At the ML-r2SCAN level, the amorphous SiO<sub>2</sub>/HfO<sub>2</sub> interface with 3.6×10¹⁴ radium atoms per cm² added as an oxide layer (remark: a learned potential made the glass; this method failed a lab check; the HfO2 is largely crystalline) shows a threshold voltage shift ΔV<sub>th</sub> of -1.120 V.
At the ML-r2SCAN level, (Te,Ba)O<sub>x</sub>-inserted amorphous SiO<sub>2</sub>/HfO<sub>2</sub> (inserted cations: 75% Te, 25% Ba) (remark: a learned potential made the glass; this method failed a lab check; the HfO2 is largely crystalline) shows a threshold voltage shift ΔV<sub>th</sub> of -0.987 V.
At the ML-r2SCAN level, amorphous SiO2/HfO2 with an oxide layer of 75% Cs and 25% Gd (remark: a learned potential made the glass; this method failed a lab check; the HfO2 is largely crystalline) shows a threshold voltage shift ΔV<sub>th</sub> of -1.772 V.
According to ML-r2SCAN, (Nd,La)O<sub>x</sub>-inserted amorphous SiO<sub>2</sub>/HfO<sub>2</sub> (inserted cations: 75% Nd, 25% La) (remark: a learned potential made the glass; this method failed a lab check; the HfO2 is largely crystalline) has a threshold voltage shift ΔV<sub>th</sub> of -0.597 V.